Estimates for ideal, clean interfaces

## C2/m TaTe2(20-1) on Pm-3m YMg(100)
estimated r²SCAN+rVV10 results
work of separation (WoS): 1.84 J/m2

## tetragonal CuInS2(110) on cubic PbTe(110)
estimated r²SCAN+rVV10 results
work of separation (WoS): 0.53 J/m2

## zircon-type ZrSiO4(100) on cubic ZnSe2(100)
estimated r²SCAN+rVV10 results
work of separation (WoS): 0.51 J/m2

## scheelite-type SrMoO4(112)/Ni(111) interface
estimated r²SCAN+rVV10 results
remark: this method failed a lab check: a work of adhesion's change between two substrates
interfacial cleavage energy: 0.88 J/m2

## orthorhombic ZrPtGe(101) on trigonal BaSb2O6(10-11)
estimated r²SCAN+rVV10 results
remark: this method failed a lab check: work of separation
work of separation (WoS): 2.37 J/m2

## tetragonal Pd4Se(001) on MAX-phase Zr2InN(0001)
estimated r²SCAN+rVV10 results
work of separation (WoS): 4.84 J/m2

## hexagonal Ti3Se4(10-10) on orthorhombic BaBr2(100)
estimated r²SCAN+rVV10 results
remark: this method failed a lab check: work of separation
work of separation (WoS): 0.64 J/m2

## monoclinic Ni3Sn4(20-1) on α-Th(100)
estimated r²SCAN+rVV10 results
work of separation (WoS): 2.76 J/m2

## orthorhombic NiGe(101) on trigonal ThCu2P2(0001)
estimated r²SCAN+rVV10 results
remark: this method failed a lab check: work of separation
work of separation (WoS): 1.87 J/m2

## rutile-type MgF2(100)/Au(111) interface
estimated r²SCAN+rVV10 results
remark: this method failed a lab check: a work of adhesion's change between two substrates
interfacial cleavage energy: 0.36 J/m2

## Pm-3m Sr3SnO(110) on R-3m RbSmSe2(10-14)
estimated r²SCAN+rVV10 results
remark: this method failed a lab check: work of separation
work of separation (WoS): 0.7 J/m2

## hexagonal Tc(10-10) on orthorhombic Ru5Si3(010)
estimated r²SCAN+rVV10 results
work of separation (WoS): 4.68 J/m2

## cubic Ir(110) on tetragonal TiGa3(112)
estimated r²SCAN+rVV10 results
work of separation (WoS): 4.61 J/m2

## Cmcm AgCuS(110) on F-43m AlP(100)
estimated r²SCAN+rVV10 results
work of separation (WoS): 1.82 J/m2

## P63/mmc Mg(0001) on Cmmm Ta5B6(111)
estimated r²SCAN+rVV10 results
work of separation (WoS): 2.54 J/m2

## P4/nmm ZrSiSe(001) on R3m InSe(0001)
estimated r²SCAN+rVV10 results
remark: this method failed a lab check: work of separation
work of separation (WoS): 0.25 J/m2